Predictions of a model fitted to DFT for possibly hypothetical materials

KSb in P21/c, Te on Sb's site, in the growth that favours it most; ML-r2SCAN+rVV10 with HSE06 band edges (remark: further charges may be stable); defect formation energy at mid-gap: 1.17 eV
tetragonal CaGeAs₂ in I4̄2d, point defect V(Ca), growth conditions giving the lowest defect formation energy; ML-r2SCAN with HSE06 band edges (remark: further charges may be stable); defect formation energy at mid-gap: 0.27 eV
orthorhombic NaMn₃CrSe₅ in Ama2, point defect P(Cr); an ML model of the study of a defect (r2SCAN+rVV10, against HSE06's band edges) (remark: further charges may be stable); defect formation energy for a midgap Fermi level, minimized over the allowed atomic chemical potentials: 1.57 eV
trigonal Mg₂TeSe in P3m1, point defect Hᵢ, growth conditions giving the lowest defect formation energy; ML-r2SCAN+rVV10 with HSE06 band edges (remark: further charges may be stable); defect formation energy at mid-gap: 1.77 eV